Task: estimate the ML-r²SCAN+rVV10 result for amorphous Zr38Sr33B29 oxide (remark: a learned potential made the glass).
Answer: modulus of elasticity in tension 75 GPa

Q: What does ML-r²SCAN+rVV10 give for amorphous titanium zirconium lanthanum oxide (Ti₀.₄₆Zr₀.₃₄La₀.₂O₁.₉) (remark: a learned potential made the glass)?
A: The modulus of elasticity in tension is 116 GPa.

Q: What does ML-r²SCAN+rVV10 give for amorphous silicon tungsten strontium oxide (Si₀.₅₁W₀.₄₃Sr₀.₀₆O₂.₃₇) (remark: a learned potential made the glass)?
A: The modulus of elasticity in tension is 43 GPa.

Task: estimate the ML-r2SCAN result for amorphous La59Ni21P11Ti9 (remark: a learned potential made the glass; the modulus is about 15% above a fully relaxed glass's).
Answer: modulus of elasticity in tension 37 GPa

Task: estimate the ML-r²SCAN+rVV10 result for amorphous tantalum barium oxide (Ta₀.₉₇Ba₀.₀₃O₂.₄₅₅) (remark: a learned potential made the glass).
Answer: modulus of elasticity in tension 90 GPa

Task: estimate the ML-r²SCAN+rVV10 result for a-ScSiZrON (36.1 at.% Sc, 5.3 at.% Si, 2.6 at.% Zr, 28 at.% O and 28 at.% N) (remark: a learned potential made the glass).
Answer: modulus of elasticity in tension 150 GPa

Task: estimate the ML-r²SCAN+rVV10 result for amorphous potassium silicon magnesium oxide (K₀.₅₄Si₀.₃₁Mg₀.₁₅O₁.₀₄) (remark: a learned potential made the glass).
Answer: modulus of elasticity in tension 40 GPa

Q: What does ML-r²SCAN+rVV10 give for amorphous Ge9Se59S32 (remark: a learned potential made the glass)?
A: The modulus of elasticity in tension is 11 GPa.

Task: estimate the ML-r²SCAN+rVV10 result for amorphous silicon aluminum titanium strontium oxide (Si₀.₃₇Al₀.₂₆Ti₀.₂₁Sr₀.₁₆O₁.₇₁) (remark: a learned potential made the glass).
Answer: modulus of elasticity in tension 78 GPa

Q: What does ML-r²SCAN+rVV10 give for a-Ge-Se-Sb (39 at.% Se and 15 at.% Sb, balance Ge) (remark: a learned potential made the glass)?
A: The modulus of elasticity in tension is 35 GPa.

Task: estimate the ML-r²SCAN+rVV10 result for amorphous Si75C11N14 at 2.342 g/cm³ (remark: a learned potential made the glass).
Answer: modulus of elasticity in tension 134 GPa

Q: What does ML-r2SCAN give for amorphous Fe73P12Co15 (remark: a learned potential made the glass; the modulus is about 15% above a fully relaxed glass's)?
A: The modulus of elasticity in tension is 149 GPa.

Task: estimate the ML-r²SCAN+rVV10 result for amorphous Y80Lu20 oxide (remark: a learned potential made the glass).
Answer: modulus of elasticity in tension 112 GPa

Q: What does ML-r2SCAN give for W-Ni-P metallic glass (26 at.% Ni and 17 at.% P, balance W) (remark: a learned potential made the glass; the modulus is about 15% above a fully relaxed glass's)?
A: The modulus of elasticity in tension is 205 GPa.

Q: What does ML-r²SCAN+rVV10 give for amorphous P68Zr23Si9 oxide (remark: a learned potential made the glass)?
A: The modulus of elasticity in tension is 62 GPa.

Q: What does ML-r²SCAN+rVV10 give for a-Lu-N (33 at.% N, balance Lu, 2.633 g/cc) (remark: a learned potential made the glass)?
A: The modulus of elasticity in tension is 115 GPa.

Task: estimate the ML-r²SCAN+rVV10 result for a-C-N (36 at.% N, balance C, 1.831 g/cc) (remark: a learned potential made the glass).
Answer: modulus of elasticity in tension 124 GPa

Q: What does ML-r2SCAN give for Ni-Pt-Ga-Ta metallic glass (16 at.% Pt, 9 at.% Ga and 7 at.% Ta, balance Ni) (remark: a learned potential made the glass; the modulus is about 15% above a fully relaxed glass's)?
A: The modulus of elasticity in tension is 124 GPa.

Q: What does ML-r²SCAN+rVV10 give for a-Te-As-La (21 at.% As and 18 at.% La, balance Te) (remark: a learned potential made the glass)?
A: The modulus of elasticity in tension is 25 GPa.

Task: estimate the ML-r²SCAN+rVV10 result for amorphous zinc aluminum tungsten tin oxide (Zn₀.₆₅Al₀.₁₉W₀.₁₃Sn₀.₀₃O₁.₃₈₅) (remark: a learned potential made the glass).
Answer: modulus of elasticity in tension 90 GPa

Task: estimate the ML-r²SCAN+rVV10 result for amorphous lanthanum silicon yttrium oxide (La₀.₇₅Si₀.₁₈Y₀.₀₇O₁.₅₉) (remark: a learned potential made the glass).
Answer: modulus of elasticity in tension 80 GPa

Task: estimate the ML-r²SCAN+rVV10 result for amorphous Si62Bi38 oxide (remark: a learned potential made the glass).
Answer: modulus of elasticity in tension 56 GPa

Task: estimate the ML-r²SCAN+rVV10 result for a-Ta-S-In (31 at.% S and 3 at.% In, balance Ta) (remark: a learned potential made the glass).
Answer: modulus of elasticity in tension 135 GPa

Task: estimate the ML-r2SCAN result for amorphous Zn52Nb17N31 (remark: a learned potential made the glass; the modulus is about 15% above a fully relaxed glass's).
Answer: modulus of elasticity in tension 102 GPa